Estimates, from a fitted model

# ML-estimated band gap [eV]; ML-estimated thermal conductivity κ [W/(cm K)]; ML-estimated polycrystalline bulk modulus [gigapascals]
NaCaH₆Pt (F4̄3m) = 3.22 0.0272 41.6
Eu₂Rh₅ClO₉ (Pnn2) = 1.19 0.0327 160
Rb₂SrSiS₄ = 4.04 0.0087 25.2
CuAl₀.₅₂Ga₀.₄₈Se₂ = 2.11 0.0298 72
Hg₀.₆₁Mg₀.₃₉O = 2.74 0.0418 79
LaH₀.₃NiO₂.₇ = 2.56 0.0297 131
K₂SiSe₃ = 2.75 0.0094 16.9
Rb₃InP₂ = 1.25 0.0109 20.1